At the ML-RPBE level, the (20-21) surface of TiRhIr (P63/mmc) shows a DFT-RPBE adsorption energy E_ads of H of -0.65 eV.